Estimated by a model fitted to DFT

- cubic LaPd3 (111) with a fluorite-type PtIn2 (111) overlayer: surrogate r²SCAN+rVV10 W_sep 1.93 J m⁻²
- hexagonal Ru7B3 (0001) with a fcc Ag (111) overlayer: surrogate r²SCAN+rVV10 W_sep 3.1 J m⁻²
- trigonal CaMg2Sb2 (0001) with a β-W (111) overlayer: surrogate r²SCAN+rVV10 (remark: this method failed a lab check: work of separation) W_sep 2.5 J m⁻²
- hexagonal WC (10-11) with a β′-TaRu (110) overlayer: surrogate r²SCAN+rVV10 W_sep 5.4 J m⁻²
- trigonal BaMg2P2 (10-11) with a trigonal SrMg2As2 (10-11) overlayer: surrogate r²SCAN+rVV10 W_sep 1.31 J m⁻²
- orthorhombic FeP2 (101) with a cubic PbS (100) overlayer: surrogate r²SCAN+rVV10 W_sep 0.92 J m⁻²
- hexagonal Sr (0001) with a hexagonal Ta2GaC (0001) overlayer: surrogate r²SCAN+rVV10 W_sep 2.45 J m⁻²
- I41md NbAs(001) on I-42d CdSiAs2(110): surrogate r²SCAN+rVV10 (remark: this method failed a lab check: work of separation) W_sep 3.01 J m⁻²
- hexagonal MoSe2 (0001) with an oP10-CrB4 (100) overlayer: surrogate r²SCAN+rVV10 (remark: this method failed a lab check: work of separation) W_sep 1.58 J m⁻²
- cubic GaAs (111)A with a rhombohedral NaErS2 (0001) overlayer: surrogate r²SCAN+rVV10 W_sep 0.59 J m⁻²
- Pm-3m TiRu(110) on Pnma YAlO3(001): surrogate r²SCAN+rVV10 (remark: this method failed a lab check: work of separation) W_sep 2.53 J m⁻²
- rhombohedral MgB9N (0001) with a hexagonal TaSi2 (0001) overlayer: surrogate r²SCAN+rVV10 (remark: this method failed a lab check: work of separation) W_sep 3.37 J m⁻²
- AlB2-type YbSi2 (11-21) with a hexagonal SrPd5 (10-10) overlayer: surrogate r²SCAN+rVV10 W_sep 4.3 J m⁻²
- cubic HfW2 (111) with a cubic MgPd (111) overlayer: surrogate r²SCAN+rVV10 W_sep 3.98 J m⁻²
- hexagonal LaSeF (0001) with an orthorhombic MgB4 (100) overlayer: surrogate r²SCAN+rVV10 W_sep 1.09 J m⁻²
- α-V2C (010) with a fcc Rh (110) overlayer: surrogate r²SCAN+rVV10 W_sep 5.5 J m⁻²